Rough figures, taken from calculations and perturbed at random.

For a complex of a substitutional S impurity at the O site and a substitutional Cl impurity at the O site in monoclinic Ga2O3, approximate HSE06 gives the binding energy of the complex (neutral defects, energy released on pairing) as about 0.18 eV.
In the case of a complex of a substitutional Ge impurity at the Si site and a substitutional C impurity at the N site in β-Si3N4, the binding energy of the complex (neutral defects, energy released on pairing) from approximate HSE06 is about 0.6 eV.
Within approximate HSE06, the binding energy of the complex (neutral defects, energy released on pairing) for an oxygen–gallium divacancy in monoclinic Ga2O3 (remark: v_Ga–v_O can rearrange into a lower defect; v_Ga can rearrange into a lower defect) comes to 5.37 eV.
We report the approximate HSE06 binding energy of the complex (neutral defects, energy released on pairing) for Ti on Al's site next to interstitial H in alpha-Al2O3 (R-3c) as 1.7 eV.
Entry for C on O's site next to Ti on In's site in bixbyite In2O3 (Ia-3): approximate HSE06 binding energy of the complex (neutral defects, energy released on pairing) = 0.59 eV.
Note that the approximate HSE06 binding energy of the complex (neutral defects, energy released on pairing) for a complex of a substitutional Zn impurity at the Ga site and a substitutional Si impurity at the Ga site in monoclinic Ga2O3 is 3.2 eV.
As for Al on Ga's site next to Sc on Ga's site in wurtzite GaN (P63mc), the binding energy of the complex (neutral defects, energy released on pairing) with approximate HSE06 comes out at about -0.3 eV.
The approximate HSE06 data give the binding energy of the complex (neutral defects, energy released on pairing) for Zn on Ga's site next to a vacancy of O in beta-Ga2O3 (C2/m) as 2.10 eV.
For the binding energy of the complex (neutral defects, energy released on pairing) of a complex of a substitutional Na impurity at the Zn site and a substitutional N impurity at the O site in wurtzite ZnO (remark: a level of Na_Zn may be missing), approximate HSE06 yields 0.85 eV.
